None of the values below was calculated or measured; each is a machine-learned estimate of what the named method would yield. Some random noise has been added.

For the (Pd_Si + V_Si) complex in beta-Si₃N₄, the association energy (neutral pair from neutral constituents, isolated defects minus complex) expected from ML-predicted HSE is 3.5 eV.
The ML-predicted HSE functional places the binding energy for neutral defects (energy cost of separating the pair) for a Te substitutional on N neighboring a Cl substitutional on N in AlN (aluminum nitride) at about -0.15 eV.
Note on W on Ce's site next to interstitial Sc in ceria (CeO2) (Fm-3m): E_bind for neutral pair from neutral constituents (positive means attraction) with ML-predicted HSE is 1.2 eV.
In the case of a vacancy of Zn next to interstitial Hf in zinc-blende ZnSe (F-43m), the E_bind (isolated defects minus complex) for neutral pair from neutral constituents from ML-predicted HSE is 5.0 eV.
This section concerns W on Ga's site next to interstitial Co in zinc-blende GaP (F-43m), whose pair binding energy (energy released on pairing) for neutral defects in ML-predicted HSE is 1.3 eV.
Property: binding energy of the complex for neutral defects (positive means attraction); system: the complex formed by interstitial carbon and nitrogen at the tellurium position in zinc telluride ZnTe; ML-predicted HSE value: 4.0 eV.
If you need the E_bind (neutral pair from neutral constituents, energy cost of separating the pair) for Bi on Zn's site next to Ni on Zn's site in zinc-blende ZnS (F-43m), ML-predicted HSE gives 1.9 eV.
In this work, the complex binding energy for neutral pair from neutral constituents (energy cost of separating the pair) for the Sc_Y–F_O pair in cubic yttrium(III) oxide at the ML-predicted HSE level is 0.7 eV.
For a pair made of platinum replacing titanium and chlorine in an interstitial position in antiferrodistortive SrTiO₃, the binding energy (positive if they attract) (between neutral defects) expected from ML-predicted HSE is about 1.54 eV.
The ML-predicted HSE functional places the binding energy (positive if they attract) (between neutral defects) for P substituting for O paired with vanadium at an interstitial site in cubic Cu2O (Pn-3m) at about 0.9 eV.
In this work, the association energy (positive if bound) for neutral defects for the Ba-Hf pair (Ba_Mo–Hf_i) in 2H-MoS2 (P63/mmc, hexagonal) at the ML-predicted HSE level is 2.1 eV.
Note that the ML-predicted HSE binding energy of the complex (energy cost of separating the pair) for neutral defects for a manganese interstitial defect neighboring indium substituting for silicon in 3C-silicon carbide is 2.22 eV.
ML-predicted HSE puts the binding energy for a defect pair in 1L-MoSe2 with an empty Se lattice site next to a single In atom replacing Mo (remark: all defects neutral) at about 1.8 eV.
What does ML-predicted HSE give for the binding energy (positive if they attract) (between neutral defects) of vanadium on In's site next to interstitial W in zinc-blende InP (F-43m)? 1.78 eV.
